# Predictions of a model fitted to DFT for possibly hypothetical materials (not calculations)

Within ML-HSE06 hybrid DFT, KCaBiCl6 (P-31c) is found to have an estimated least direct gap with spin-orbit coupling of 4.20 eV.